According to ML-r2SCAN, Zr8InGa2GeN4 [P-6m2] has an interband ε_2 at 0.75 eV of 41.8.